Surrogate-model predictions

SiC(100) (F-43m)/Rb2CaH4(001) (I4/mmm) interface
functional: surrogate r2SCAN+rVV10
W_sep: 2.2 J m-2

Fm-3m RbCl(110) on P-3m1 SrMg2N2(0001)
functional: surrogate r2SCAN+rVV10
W_sep: 0.3 J m-2

V2AlC(0001) (P63/mmc)/BaCu4S3(010) (Cmcm) interface
functional: surrogate r2SCAN+rVV10
remark: this method failed a lab check: work of separation
W_sep: 2.5 J m-2

TiRe(100) (Pm-3m)/MgSb2O6(001) (P42/mnm) interface
functional: surrogate r2SCAN+rVV10
remark: this method failed a lab check: work of separation
W_sep: 4.8 J m-2

IrSi(101) (Pnma)/CdAs2(100) (I4122) interface
functional: surrogate r2SCAN+rVV10
remark: this method failed a lab check: work of separation
W_sep: 1.4 J m-2

TaB2(10-11) (P6/mmm)/Cs(111) (Im-3m) interface
functional: surrogate r2SCAN+rVV10
W_sep: 0.7 J m-2

TiSe2(0001) (P-3m1)/Cu2O(111) (Pn-3m) interface
functional: surrogate r2SCAN+rVV10
remark: this method failed a lab check: work of separation
W_sep: 0.8 J m-2

TaSe3(10-1) (P21/m)/CuBr(111)A (F-43m) interface
functional: surrogate r2SCAN+rVV10
remark: this method failed a lab check: work of separation
W_sep: 0.3 J m-2

NbN(10-10) (P-6m2)/CuAlO2(01-12) (R-3m) interface
functional: surrogate r2SCAN+rVV10
remark: this method failed a lab check: work of separation
W_sep: 2 J m-2

Fe3Si(110) (Fm-3m)/ZnSnF6(01-12) (R-3) interface
functional: surrogate r2SCAN+rVV10
remark: this method failed a lab check: work of separation
W_sep: 0.6 J m-2

Ti(0001) on TaN-ended TaN(10−11) (tungsten carbide structure)
functional: surrogate r2SCAN+rVV10
remark: this method has passed no lab check, and failed one on pairs that react
W_sep: 4.9 J m-2

Im-3m W(100) on P212121 Ag2SiO3(001)
functional: surrogate r2SCAN+rVV10
remark: this method failed a lab check: work of separation
W_sep: 3.3 J m-2

NbN(100) (Fm-3m)/WB(112) (I41/amd) interface
functional: surrogate r2SCAN+rVV10
W_sep: 3.3 J m-2

I4/mmm Gd2BiO2(001) on Fm-3m CdO(100)
functional: surrogate r2SCAN+rVV10
remark: this method failed a lab check: work of separation
W_sep: 2.5 J m-2

P4/mbm Hf3Si2(100) on Fd-3m YNi2(100)
functional: surrogate r2SCAN+rVV10
W_sep: 4 J m-2

NiAl(111) (Pm-3m)/SrMg(111) (Pm-3m) interface
functional: surrogate r2SCAN+rVV10
W_sep: 2.5 J m-2

Pd3S(111) (Cmcm)/CaSe(100) (Fm-3m) interface
functional: surrogate r2SCAN+rVV10
remark: this method failed a lab check: work of separation
W_sep: 1.3 J m-2

CuAl2(101) (I4/mcm)/BaPd(111) (Cmcm) interface
functional: surrogate r2SCAN+rVV10
W_sep: 1.9 J m-2

Hf3Al3C5(0001) (P63/mmc)/GeO2(100) (P42/mnm) interface
functional: surrogate r2SCAN+rVV10
remark: this method failed a lab check: work of separation
W_sep: 3.1 J m-2

Ar(110) (Fm-3m)/CuInSe2(101) (I-42d) interface
functional: surrogate r2SCAN+rVV10
W_sep: 0.2 J m-2

Pt3Si(11-1) (C2/m)/PaAs2(001) (P4/nmm) interface
functional: surrogate r2SCAN+rVV10
W_sep: 2.4 J m-2

RuO2(101) (P42/mnm)/Na(110) (Im-3m) interface
functional: surrogate r2SCAN+rVV10
W_sep: 2 J m-2

Cu3Sn(001) (Pmmn)/PdTe2(0001) (P-3m1) interface
functional: surrogate r2SCAN+rVV10
W_sep: 0.9 J m-2

ScSe(100) (Fm-3m)/ZnSb(100) (Pbca) interface
functional: surrogate r2SCAN+rVV10
remark: this method failed a lab check: work of separation
W_sep: 0.8 J m-2

SrSn(001) (Cmcm)/Cs2P3(001) (Fmmm) interface
functional: surrogate r2SCAN+rVV10
remark: this method failed a lab check: work of separation
W_sep: 0.2 J m-2

Be(0001)/NbB(010)
functional: surrogate r2SCAN+rVV10
remark: this method has passed no lab check, and failed one on pairs that react
W_sep: 4 J m-2

Pm-3m TmMg(110) on F-43m NiMnSb(111)
functional: surrogate r2SCAN+rVV10
W_sep: 2.6 J m-2

TiSe2(0001) (P-3m1)/CoSi(100) (P213) interface
functional: surrogate r2SCAN+rVV10
W_sep: 1.1 J m-2

LuRh2(111) (Fd-3m)/ZrB2(0001) (P6/mmm) interface
functional: surrogate r2SCAN+rVV10
W_sep: 5.8 J m-2

TiC(100) (Fm-3m)/AuZn(110) (Pm-3m) interface
functional: surrogate r2SCAN+rVV10
W_sep: 1.9 J m-2

C2/m TaAs2(20-1) on R-3m MgAl2Se4(0001)
functional: surrogate r2SCAN+rVV10
remark: this method failed a lab check: work of separation
W_sep: 0.3 J m-2

SrPd2(100) (Fd-3m)/TiO2(112) (I41/amd) interface
functional: surrogate r2SCAN+rVV10
remark: this method failed a lab check: work of separation
W_sep: 1.5 J m-2